Rough figures, taken from calculations and perturbed at random.

Q: What is the approximate r2SCAN segregation energy from bulk In0.5Ga0.5As for Zn replacing Al, Ga or In at the interface of In0.5Al0.5As grown on (001) In0.5Ga0.5As (1.44×10¹⁴ per cm²)? A: 0.05 eV.
The predicted segregation energy from bulk In0.5Ga0.5As for B replacing Al, Ga or In at the interface of In0.5Al0.5As grown on (001) In0.5Ga0.5As (0.72×10¹⁴ per cm²), using approximate r2SCAN, is about 0.00 eV.
With approximate r2SCAN, the segregation energy from bulk GaAs for Bi replacing As at the interface between Al0.25Ga0.75As and the GaAs(001) substrate (0.78×10¹⁴ per cm²) is about 0.0 eV.
The impurity energy at the interface relative to the Ge interior that approximate HSE06 assigns to an interfacial Bi_Ge or Bi_Si defect in the Ge/Si(110) heterostructure (1.59×10¹⁴ per cm²) is about 0.1 eV.
For a system consisting of the Si0.5Ge0.5/Si(110) interface containing Br interstitials (1.19×10¹⁴ per cm²) (remark: another sort of site lies lower; the alloy is an ordered stand-in), the approximate r2SCAN segregation energy from bulk Si0.5Ge0.5 is about 0.02 eV.
In this work, the segregation energy from bulk GaN for Zn in place of Al or Ga at the interface of Al0.25Ga0.75N on GaN(0001) (2.85×10¹⁴ per cm²) at the approximate HSE06 level is -0.07 eV.
Evaluating the impurity energy at the interface relative to the Si interior for the Si0.5Ge0.5/Si(110) heterostructure with an interfacial Ge or Si atom replaced by Ga (0.6×10¹⁴ per cm²) (remark: the alloy is an ordered stand-in) with approximate r2SCAN gives about -0.28 eV.
For the impurity energy at the interface relative to the Si interior for the Si0.75Ge0.25/Si(001) heterostructure with an interfacial Ge or Si atom replaced by C (0.42×10¹⁴ per cm²) (remark: the alloy is an ordered stand-in), the approximate r2SCAN value is 0.04 eV.
Here the segregation energy from bulk Si0.5Ge0.5 for the Si0.5Ge0.5/Si(111) heterostructure with an interfacial Ge or Si atom replaced by Te (1.95×10¹⁴ per cm²) (remark: the alloy is an ordered stand-in) is given by approximate r2SCAN as -0.16 eV.
Going by approximate r2SCAN, the segregation energy from bulk Si0.25Ge0.75 for Cu_i at the Ge/Si0.25Ge0.75(001) heterointerface (0.79×10¹⁴ per cm²) (remark: another sort of site lies lower; the alloy is an ordered stand-in) should be about 0.04 eV.
In approximate r2SCAN, the segregation energy from bulk Al0.5Ga0.5As associated with Cd in place of Al or Ga at the interface of Al0.5Ga0.5As on GaAs(001) (0.78×10¹⁴ per cm²) is -0.09 eV.
When Br as an interstitial at the interface of Si0.5Ge0.5 on Ge(001) (1.55×10¹⁴ per cm²) (remark: the alloy is an ordered stand-in) is treated with approximate HSE06, the segregation energy from bulk Si0.5Ge0.5 is -0.1 eV.
Within approximate HSE06, the segregation energy from bulk In0.5Al0.5P for F as an interstitial at the interface of In0.5Al0.5P on In0.5Ga0.5P(001) (1.55×10¹⁴ per cm²) comes to about -0.07 eV.
The table lists the approximate HSE06 impurity energy at the interface relative to the Ge interior for Sn in place of Ge or Si at the interface of Ge on Si(001) (1.69×10¹⁴ per cm²) as about -0.1 eV.
Approximate HSE06 predicts the segregation energy from bulk GaAs for P replacing As at the interface between In0.25Ga0.75As and the GaAs(001) substrate (1.56×10¹⁴ per cm²) to be 0.07 eV.
Estimated impurity energy at the interface relative to the Ge interior for Ga in place of Ge or Si at the interface of Si0.5Ge0.5 on Ge(001) (1.55×10¹⁴ per cm²) (remark: the alloy is an ordered stand-in) (approximate HSE06): 0.00 eV.
